ML-r²SCAN+U predicts that a neutral missing oxygen atom in CsKCu₃Ag₃O₈ (P1, #1) (oxygen-rich environment) has an energy of formation of 0.64 eV.

ML-r2SCAN gives the (001) surface of Ca2PdO3 (Immm) a valence band maximum below the vacuum level of 3.38 eV.

ML-r²SCAN+rVV10 predicts that Ca₃B₆Te₄Se₈ (I422, #97) has a me* of 0.63 m0.

ML-r²SCAN with HSE06's shift predicts that Si₀.₅₆B₀.₂₄Al₀.₂O₁.₇₈ glass (remark: a learned potential made the glass; this method failed a lab check) has an estimated optical band gap Eg from the Tauc plot of 7.25 eV.